compound  symmetry  system  theory  remark  result
orthorhombic Mn$_2$CoGe  Imm2  manganese vacancy ($\mathrm{V_{Mn}}$) diffusion, path: the easiest  ML-r2SCAN on a learned potential's paths  -  migration barrier 0.75 eV
triclinic TiPt$_2$In  P$\bar{1}$  -  ML-r2SCAN meta-GGA  -  plasma frequency 3.01 eV
triclinic Y$_2$BeGe$_7$N$_{12}$  P1  temperature: 300  ML-r2SCAN meta-GGA  -  mean lattice thermal conductivity with one isotope of each element at 300 K by the Boltzmann equation in r2SCAN 3.7 W/(m K)
FeAs5P  P1  -  ML-r2SCAN meta-GGA  -  bulk modulus 97 GPa
AuZn in contact with InAs(001)  -  -  ML-r2SCAN with HSE06 band edges  this method failed a lab check  electron barrier -0.30 eV
melt-quenched amorphous Cu$_{0.69}$Mo$_{0.31}$  -  -  ML-r2SCAN meta-GGA  a learned potential made the glass  density 9.31 g/cm³
hexagonal CrNb$_3$Te$_6$(0001) slab  P6$_3$22  -  ML-RPBE  -  adsorption energy of CO by RPBE -1.22 eV
monolayer α-In$_2$Se$_3$ (tetrahedral In down) contacted by W(100)  -  -  ML-r2SCAN+rVV10  -  unrelaxed work of separation 5.56 J/m²
film of Rh(001) on C49-structured TiSi$_2$(111)  -  -  ML-r2SCAN+rVV10  this method failed a lab check  work of separation 5.02 J/m²
orthorhombic CaCu$_4$Ag  Cmmm  interchange of one Ca atom and one Ag atom, charge: 0  ML-r2SCAN meta-GGA  -  energy to exchange two nearby atoms 1.81 eV
Sr2Ga6Cu4O15  Ima2  -  ML-r2SCAN meta-GGA  -  mean electron mass 6.8 electron masses
F-43m ErAuSn(110) on Pnma Bi2S3(100)  -  -  ML-r2SCAN+rVV10 with HSE06 band edges  4f levels left out  valence offset (film less substrate) 1.78 eV
monoclinic MgHfZrCu  C2/m  neutral hafnium-site vacancy, Hf-rich  ML-r2SCAN meta-GGA  -  defect formation energy 2.45 eV
Li(110)/Y$_6$WO$_{12}$(01$\bar{1}$2) interface  -  -  ML-r2SCAN+rVV10  this method failed a lab check  work of separation 1.51 J/m²
BaMg$_2$As$_2$(10$\bar{1}$1)/HfSiO$_4$(110) heterostructure  -  -  ML-r2SCAN+rVV10 with HSE06 band edges  -  valence offset (film less substrate) 5.18 eV
C12H16Br2O2  P-1  -  ML-r2SCAN meta-GGA  -  electronic permittivity by r2SCAN 2.82